Estimates, from a fitted model

Columns: ML-estimated nanoindentation hardness [GPa]; ML-estimated bulk modulus [GPa]; ML-estimated enthalpy of formation [eV/atom]
Ca0.1Mn0.9Se: 1.79 53 -0.94
Fe0.79Ni0.21As: 7.2 128 -0.25
BiLa2NbO7 (Cmcm): 5.0 106 -2.99
Mg2.97Cd0.03Sb0.99BiS0.01: 0.63 43.3 -0.42
Yb12Zn6Si2Cd3Ni7: 3.73 68 -0.46
Tl3Dy: 0.89 54 -0.33
Zn0.1Ag2SnHg0.9S4: 1.37 51 -0.32
Ag2Hg2S3: 0.76 34.4 -0.18
Pt4.65Rh1.35: 0.81 263 0.02
Pb0.35Sn0.35In0.3Te0.75S0.25: 0.79 33.0 -0.40
Zr0.8Sc0.2O1.9346: 12.6 181 -3.79
Al5GeO4F11: 8.4 110 -3.55
CsPrTe4: 1.46 28.3 -1.11
AlMo2C: 5.6 209 -0.23
Si3MnNb4: 13.1 192 -0.64
Mn2.15Ir4.98Rh0.02B2: 6.5 263 -0.35
CaB1.92Ga0.08O4 (Pbcn): 6.0 81 -2.97
Ag6As4W (P63mc): 1.95 86 0.04
TbHo2NbO7: 9.2 147 -3.64
Tm12Cd3Fe2Si12: 6.6 98 -0.73
HfCuSn0.99Al0.01: 3.67 108 -0.37
Na5Gd2Ga3Si6O22: 6.8 87 -2.93
Zr2.4Ni2Sn0.6: 8.9 136 -0.58
cobalt phosphoselenide (CoPSe): 12.0 148 -0.51
CuNi2S3: 2.24 99 -0.43
CdH2: 1.34 28.4 0.17
rhodium monoboride (RhB): 14.1 264 -0.43
Nb6Co7: 13.5 225 -0.18
PPd: 6.1 136 -0.49
Zr2Mo3: 5.9 183 -0.10
Y0.37La0.63: 0.53 32.0 -0.05
Ti1.9Mn0.1SnC: 3.63 151 -0.73